Neural-network predictions for possibly hypothetical materials (not calculations):

Calculations on ThSiAl2 [Cmcm] with ML-r²SCAN, quasi-harmonic to first order yield a mean linear thermal expansion coefficient at 300 K from r2SCAN of 11.2 10⁻⁶/K.
Calculations on AlIr3 [#221] with ML-r²SCAN yield an orientation-averaged linear expansion coefficient α(300 K) of 8.1 10⁻⁶/K.
Calculations on ScInSn [#63] with ML-r²SCAN+rVV10, quasi-harmonic to first order yield a mean linear thermal expansion coefficient at 300 K from r2SCAN of 15.2 10⁻⁶/K.
With ML-r²SCAN, quasi-harmonic to first order, we obtain for Zr3GaC [#221] a mean linear thermal expansion coefficient at 300 K from r2SCAN of 6.5 10⁻⁶/K.
Calculations on TaGa2Se5 [#166] with ML-r²SCAN+rVV10 yield an orientation-averaged linear expansion coefficient α(300 K) of 12.5 10⁻⁶/K.
With ML-r²SCAN+U, we obtain for ZnFeO2 [P63/mmc] an orientation-averaged linear expansion coefficient α(300 K) of 8.2 10⁻⁶/K.
With ML-r²SCAN, quasi-harmonic to first order, we obtain for Hf12Zr8Ga6Pd5Rh4 [#160] a mean linear thermal expansion coefficient at 300 K from r2SCAN of 7.8 10⁻⁶/K.
With ML-r²SCAN, we obtain for Ta4C3 [#139] an orientation-averaged linear expansion coefficient α(300 K) of 5.1 10⁻⁶/K.
Calculations on HfSi (hafnium monosilicide) [#62] with ML-r²SCAN yield an orientation-averaged linear expansion coefficient α(300 K) of 7.4 10⁻⁶/K.
With ML-r²SCAN, quasi-harmonic to first order, we obtain for Li2ZnSiO4 (lithium zinc silicate) [#31] a mean linear thermal expansion coefficient at 300 K from r2SCAN of 9.5 10⁻⁶/K.
Calculations on Tl2ZrO3 [#2] with ML-r²SCAN, quasi-harmonic to first order yield a mean linear thermal expansion coefficient at 300 K from r2SCAN of 14.6 10⁻⁶/K.
With ML-r²SCAN, quasi-harmonic to first order, we obtain for Sc3InN [#221] a mean linear thermal expansion coefficient at 300 K from r2SCAN of 8.7 10⁻⁶/K.
Calculations on K9Rb3Sb4P2Au6 [Pm] with ML-r²SCAN, quasi-harmonic to first order yield a mean linear thermal expansion coefficient at 300 K from r2SCAN of 25.8 10⁻⁶/K.
Calculations on Zr3TaC4 [#164] with ML-r²SCAN, quasi-harmonic to first order yield a mean linear thermal expansion coefficient at 300 K from r2SCAN of 5.9 10⁻⁶/K.
Calculations on Ca3In2O6 [#139] with ML-r²SCAN yield an orientation-averaged linear expansion coefficient α(300 K) of 13.2 10⁻⁶/K.
Calculations on InRh3Si8 [#221] with ML-r²SCAN yield an orientation-averaged linear expansion coefficient α(300 K) of 9.3 10⁻⁶/K.